Machine-learning estimates for possibly hypothetical materials (not first-principles results).

According to ML-r²SCAN, Ca3Zn4Pt14Au2 (P-4m2) has a ρ0 × λ of 17.9 ×10⁻¹⁶ Ω m². According to ML-r²SCAN, GeZrCo2 (Fm-3m) has a reflectance (λ = 550 nm) of 51.5 %. At the ML-r2SCAN with HSE06 band edges level, In at the Cd position in CdGeAsP (I212121) (remark: further charges may be stable) shows a (+/0) CTL below the CBM of 0.00 eV. At the ML-r2SCAN+U level, LaYNi2O5 (P21/c) (at 300 kelvin) shows a phonon frequency below which 50% of the heat is carried of 55.3 cm-1. At the ML-r2SCAN+rVV10 level, a film of Co2FeAl (100) on bcc W (110) shows a minimum interfacial distance of 2.43 Å. At the ML-r²SCAN level, Ta3Mn2Co (P4/mmm) shows a C33 of 414 GPa. At the ML-r²SCAN level, YTiPt6 (P4/mmm) shows an ε2^inter(1.25 eV) of 29.7. According to ML-r²SCAN, Ti10Cu7Ni6Sb12P (R3m) has a Fermi-level spin polarization magnitude of 2.6 %.